Neural-network predictions for real and hypothetical materials

Within ML-r²SCAN+U, ZnZrV(PO4)3 [P-1] is found to have a log moment slope with log volume of 0.08.